Predictions of a model fitted to DFT for materials that may not exist:

Fe2Rh3NiGaSi (Pmn21) | ML-DFT-r2SCAN | absolute spin polarisation at the Fermi level: 47.6 %
Ba2NiGe4PdAu2 (P-4m2) | ML-DFT-r2SCAN | intensity reflection coefficient at 633 nm: 54.9 %
Cu3BiO4 (C2/c) | ML-DFT-r2SCAN | predicted smallest direct gap: 0.56 eV
Bi2 Mn2 P1 Zr2 (I4/mmm, tetragonal) | ML-r²SCAN+rVV10 | maximum Drude plasma frequency: 3.21 eV
LiU3AuSe6I12 (P-1) | ML-r²SCAN+rVV10 | magnetisation μ0M: 0.021 T
Cu1 F8 Ta1 (P2_12_12, orthorhombic) | ML-r²SCAN+rVV10 | compressional wave velocity: 3.50 km/s
Cu1 Ge2 O7 Sr2 (P-42_1m, tetragonal) | ML-r²SCAN and HSE06 | max. energy harvesting FoM: 0.67 GPa
Au4 In1 Ru5 (C2/m, monoclinic) | ML-DFT-r2SCAN | product of bulk resistivity and mean free path (ρ0λ) along the optimal axis: 8.6 ×10⁻¹⁶ Ω m²